Task: estimate the ML-DFT (r2SCAN) result for La₂Ge₁₅Al₂ (space group R3̄m).
Answer: resistivity times mean free path along worst axis 183 ×10⁻¹⁶ Ω m²

Task: estimate the ML-r2SCAN+rVV10 result for Sr₂AlIr (space group Amm2).
Answer: predicted band gap with spin-orbit coupling 0.00 eV

Q: What does ML-DFT (r2SCAN) give for Sr₂MnTcO₆ (space group P2₁/c)?
A: The resistivity times mean free path along worst axis is 219 ×10⁻¹⁶ Ω m².

Q: What does ML-DFT (r2SCAN) give for ZrCo₁₀Cu₃B (space group F4̄3m)?
A: The spin polarisation at Fermi level is -61 %.

Task: estimate the ML-r2SCAN+rVV10 result for In₃ZnBi (space group P2₁/m).
Answer: hydrostatic bulk modulus 41 GPa

Q: What does ML-DFT (r2SCAN) give for SrMgSi (space group P6₃/mmc)?
A: The vibrational free energy (298 K) is -20 meV/atom.

Q: What does ML-DFT (r2SCAN) give for Zn₉Cu₇AgRh₁₄ (space group Immm)?
A: The vibrational free energy (600 K) is -155 meV/atom.

Q: What does ML-DFT (r2SCAN) give for ZrNb₂Hg₂Pd₆ (space group P2/m)?
A: The interband ε2 (5 eV) is 8.7.